ML estimates (not first-principles results).

ML-r2SCAN+U and HSE06 predicts that orthorhombic Ba2O10Pb2Ti3 (Fmm2, no. 42) has an ε_s of 67. ML-r²SCAN gives orthorhombic Ga6HfMo10Ta6Ti (Immm, no. 71) a plasma frequency ω_p of 3.4 eV. ML-r2SCAN+rVV10 predicts that tetragonal FeLiSe2 (P-42m, no. 111) has an effective mass (holes) of 1.3 m0. ML-r2SCAN and HSE06 gives BaCr2RuO6 (Ama2) a high-frequency dielectric constant of 5.0.